Machine-learning estimates, not calculations

orthorhombic AuSn4(010)/cubic PtSn2(110) by estimated r2SCAN+rVV10 -> ideal work of separation 0.98 J/m2
cubic Ti2C(100)/tetragonal CdZnTe2(001) [zincblende (100)] by estimated r2SCAN+rVV10 (remark: this method failed a lab check: work of separation) -> ideal work of separation 1.67 J/m2
Ni(111)/Sc-terminated ScB2(0001) interface by estimated r2SCAN+rVV10 (remark: this method has passed no lab check, and failed one on pairs that react) -> ideal work of separation 4.52 J/m2
bcc Nb(110)/palmierite-type Ba3P2O8(01-15) by estimated r2SCAN+rVV10 (remark: this method failed a lab check: work of separation) -> ideal work of separation 1.17 J/m2
P4132 Mo3Al2C(110) on Pm-3m ScF3(110) by estimated r2SCAN+rVV10 (remark: this method failed a lab check: work of separation) -> ideal work of separation 0.98 J/m2
tetragonal PaAs2(001)/cubic K2Se(110) by estimated r2SCAN+rVV10 (remark: this method failed a lab check: work of separation) -> ideal work of separation 0.52 J/m2
tetragonal FeNi(100)/orthorhombic CsCuO(010) by estimated r2SCAN+rVV10 (remark: this method failed a lab check: work of separation) -> ideal work of separation 0.49 J/m2
P63/mmc Dy(10-10) on I4/mcm Ni2B(211) by estimated r2SCAN+rVV10 -> ideal work of separation 3.89 J/m2
CsCl-type NdHg(100)/tetragonal Tb2O2Te(103) by estimated r2SCAN+rVV10 (remark: this method failed a lab check: work of separation) -> ideal work of separation 1.64 J/m2
Pnma Pd3B(110) on P6/mmm ThIr5(11-21) by estimated r2SCAN+rVV10 -> ideal work of separation 4.09 J/m2
hexagonal ScB2(0001)/orthorhombic Cr3C2(101) by estimated r2SCAN+rVV10 -> ideal work of separation 5.3 J/m2
Ir(111)/NaCl(110) interface by estimated r2SCAN+rVV10 (remark: this method failed a lab check: a work of adhesion's change between two substrates) -> ideal work of separation 0.61 J/m2
I4/mcm Ni2B(101) on Fm-3m Ca(100) by estimated r2SCAN+rVV10 -> ideal work of separation 2.87 J/m2
cubic SrTl(111)/cubic V3Sn(100) by estimated r2SCAN+rVV10 -> ideal work of separation 1.88 J/m2
orthorhombic Pd3B(001)/cubic MgPd(110) by estimated r2SCAN+rVV10 -> ideal work of separation 3.02 J/m2
hexagonal NdGa2(0001)/tetragonal ZrO2(100) by estimated r2SCAN+rVV10 (remark: this method failed a lab check: work of separation) -> ideal work of separation 1.77 J/m2